ML-HSE predicts that the I₂Sr (110) surface (P4₂/mnm, #136) (from the bulk band edges) has an IP of 7.36 eV. ML-HSE gives the F₆FeGaIn (112̄0) surface (P312, #149) (from the bulk band edges) an IP of 6.12 eV. ML-HSE predicts that the La₁₀Mg₃O₂₀Sr₂ (312̄) surface (C2/m, #12) (from the bulk band edges) has an IP of 5.58 eV. ML-HSE predicts that the O₄Sc₂Sr (130) surface (Cmcm, #63) (from the bulk band edges) has an IP of 5.46 eV. ML-HSE gives the CdMoO₆Sr₂ (100) surface (I4/m, #87) (from the bulk band edges) an IP of 6.98 eV. ML-HSE predicts that the (10-2) surface of Ca2YMoO6 (P21) (from the bulk band edges) has an IP of 4.11 eV. ML-HSE predicts that the (010) surface of SrCoF5 (P-1) (from the bulk band edges) has an IP of 9.49 eV. ML-HSE predicts that the GeS₅Y₂ (101̄) surface (P2₁/c, #14) (from the bulk band edges) has an IP of 6.53 eV. ML-r²SCAN gives the NaO₆UV (001) surface (P2₁/c, #14) (from the bulk band edges) an IP of 7.31 eV. ML-r²SCAN gives the (170) surface of Nb3N5 (Cmcm) (from the bulk band edges) an IP of 5.85 eV. ML-HSE gives the (111) surface of Lu2O3 (Ia-3) (from the bulk band edges) an IP of 6.95 eV. ML-r²SCAN+U predicts that the double perovskite GaO₆Sr₂Ta (111) surface (Fm3̄m, #225) (from the bulk band edges) has an IP of 4.95 eV.